Machine-learned estimates follow: all values approximate what the named method would give, and none is a calculation or measurement. Some random noise has been added.

For reference, the surrogate HSE06 binding energy of the complex for neutral pair from neutral constituents (energy cost of separating the pair) for Sb on the O site neighboring Zr on the Zn site (Sb_O–Zr_Zn) in wurtzite zinc oxide is 1.0 eV.
The table lists the surrogate HSE06 binding energy (neutral defects, positive = bound) for tungsten in an interstitial position paired with carbon in an interstitial position ($\mathrm{W_{i}}$–$\mathrm{C_{i}}$) in diamond cubic elemental silicon as about 1.15 eV.
System: TiAl(101) on Hf-ended SrHfO$_{3}$(010) with 10.0 atoms of Mg per square nanometre between them (remark: not checked against measurements); functional: surrogate r²SCAN; interfacial work of separation: 0.6 J/m^2.
With the surrogate r²SCAN functional, the segregation energy (dopant energy at the best interface site minus that inside the semiconductor) for an extra Ru atom between lattice sites at the Si(100) face beneath a layer of Ta$_{0.7}$Ga$_{0.3}$O$_{2.2}$ (remark: an idealized interface; a learned potential made the glass) works out to 0.6 eV.
The surrogate r²SCAN number for the interfacial segregation energy of In substituting for Si at the interface of NbNi$_{3}$ (relaxed from COD 1522733) on Si(111) (remark: an idealized interface) is about -1.2 eV.
Within the surrogate HSE06 approximation, the complex binding energy for neutral pair from neutral constituents (positive = bound) for the Cl–vacancy complex (Cl_S–v_S) in tungstenite (S2W) (P63/mmc) takes the value 0.5 eV.
We consider a layer of Nb(110) on a substrate of LaOCl(001) with 8.9 atoms/nm² of N sandwiched between them (remark: not checked against measurements), for which the surrogate r²SCAN separation energy per unit area (after relaxation, impurity kept on the side that minimizes the energy) is about 0.2 J/m^2.
The surrogate HSE06 data give the pair binding energy for neutral pair from neutral constituents (positive if bound) for a complex of silver on the germanium site and an interstitial carbon atom in α-quartz germanium(IV) oxide (P3_121) as about 4.1 eV.
In the surrogate HSE06 description of a pair made of a substitutional strontium impurity at the silicon site and a vanadium interstitial defect in zinc-blende Si0.5Ge0.5 (an ordered alloy), the Eb for neutral defects (> 0 is attractive) is 2.2 eV.
At the surrogate r²SCAN level, the minimum segregation energy (interface minus semiconductor interior, at the most favourable site) for an interface between Ti$_{0.8}$B$_{0.2}$O$_{1.63}$N$_{0.18}$ and SiGe(100) containing the Nb interstitial (remark: an idealized interface; a learned potential made the glass) is about -1.6 eV.
At the surrogate HSE06 level, the complex binding energy for neutral pair from neutral constituents (energy released on pairing) for the Sc-Bi pair (ScGe–BiSi) in zinc-blende SiGe (#216, ordered mixed crystal) is 2.29 eV.
Result for interstitial Sc at the plane of contact between Ag and SiGe(100) (remark: an idealized interface), surrogate r²SCAN level, segregation energy (minimum dopant energy over interface sites minus its energy within the semiconductor): -2.34 eV.
Q: What is the surrogate r²SCAN+rVV10 interfacial work of separation (both surfaces relaxed, impurity retained by the one that binds it more strongly) for the Sn(100)/MoB$_{2}$(10-14) boundary decorated with S impurities at 3.2e14 cm⁻² (remark: this method has passed no lab check, and failed one on pairs that react)? A: 1.3 J/m^2.
The value we adopt for the surrogate HSE06 total neutral-cluster binding energy of a complex of one vacancy and one In and one Se on adjoining lattice sites in germanium (Ge) is 2.99 eV.
System: CaF$_{2}$(111) coated with Rh(001), with Cl at an areal density of 2.0 nm^-2 at the boundary (remark: not checked against measurements); functional: surrogate r²SCAN; work of adhesion (energy per area to part the interface into relaxed surfaces, leaving the impurity where the energy is lower): 0.19 J/m^2.
